Approximate values from a learned model for possibly hypothetical materials (not first-principles results):

Task: estimate the ML-r2SCAN+rVV10 result for the (001) surface of CaGaAlS$_4$ (Cmcm).
Answer: surface energy per unit area 0.53 J m⁻²